Please note that all values here are machine-learned estimates of the indicated method's results, not actual calculations or measurements. Some random noise has been added.

The neutral binding energy (referenced to the two isolated neutral defects, positive if pairing is favoured) obtained with estimated HSE06 for a complex of a single Pt interstitial and substitutional Ag on the Ge site at nearest-neighbour separation in Ge (Fd-3m) is about 1.4 eV.
When an interface holding 1/2 ML of Cl between Fe(110) and BaO-ended cubic perovskite-type BaSnO3(001) (remark: this method failed a lab check: a work of adhesion's change between two substrates) is treated with estimated r2SCAN+rVV10, the work of separation (relaxed separated slabs minus the joined interface, per unit area, with the impurity on its preferred side) is 0.5 J/m2.
Modelling an overlayer of Co(0001) on A-type sesquioxide-type La2O3(0001) with 7.5 atoms of P per square nanometre at the buried interface (remark: this method failed a lab check: a work of adhesion's change between two substrates) with estimated r2SCAN+rVV10, one finds that the relaxed work of separation (impurity left on the energetically preferred surface) is 0.7 J/m².
System: a single N atom replacing Ge and a single Pt atom replacing Si in adjacent positions in the SiGe, ordered as zinc blende (the real alloy is random) lattice; functional: estimated HSE06; neutral complex binding energy: about 2.18 eV.
Modelling the Cu(111)-on-YB6(111) (calcium hexaboride structure) interface carrying Al at a dose of 2.3e14 cm^-2 (remark: this method has passed no lab check, and failed one on pairs that react) with estimated r2SCAN+rVV10, one finds that the work of separation after relaxation is 2.0 J/m2.
The estimated HSE06 number for the neutral complex binding energy of Cl on the O sublattice immediately neighbouring a single Bi atom replacing O in TiO2 (I41/amd) is 2.3 eV.
We report the estimated r2SCAN bulk-to-interface segregation energy for a single W interstitial at the amorphous Tb2O3/Si(001) interface (remark: an idealized interface; a learned potential made the glass) as -1.9 eV.
